Estimates, from a fitted model

Columns: ML-estimated thermal conductivity [W/(m K)]; ML-estimated tensile modulus [GPa]; ML-estimated highest phonon frequency [meV]; ML-estimated enthalpy of formation ΔH_f [eV per atom]; ML-estimated average volume per atom [Å³]
AlSe, 14.3 45 55.1 -1.0 24
Ag2Br3Cs, 0.170 14 20.9 -1.0 33
Gd2ReS5, 1.87 100 50.1 -1.6 20
Ni0.93Zn0.07S, 10.6 120 44.9 -0.51 14.4
LuCa4B3O10, 2.57 120 165 -3.3 12.3
SrAlAgF6, 1.16 66 75.3 -3.4 13.7
BaPdSb, 13.5 61 21.6 -1.0 29
Ag0.06Na0.94Cl (Fm-3m, No. 225), 2.57 32 23.2 -2.0 23
SrCo5As3 (Cmcm, No. 63), 2.60 150 37.9 -0.42 14.9
AlMoCu2, 33.1 200 39.7 -0.13 13.4
Sn0.6969Ba0.2987Te, 0.84 49 13.8 -0.76 35
Sr3Mn3Se2O10, 1.75 80 96.8 -2.2 14.8
ZnS0.07O0.93, 14.2 110 70.3 -1.8 12.5
Sr5HfScGa3O13, 1.72 140 99.9 -3.1 14.4
chalcopyrite ZnSiSb2, 12.5 80 43.9 -0.06 27
LiY0.21Lu0.79F4, 3.80 90 62.8 -4.0 11.7
InSnTe3, 0.56 34 24.4 -0.28 33
GeTe3O8, 2.02 71 102 -1.3 14.3
Al0.86B0.14N, 10.2 320 120 -1.5 10.1
Sb2Se5 (antimony(V) selenide), 0.96 29 31.5 -0.17 28
SrCd5Sb4, 1.05 40 18.1 -0.32 29
LaCoSO, 2.67 110 59.4 -2.2 16.8
TmFeNi4Au, 22.0 170 37.6 -0.33 14.0
Fe3Al5O12, 9.1 260 100 -2.8 9.7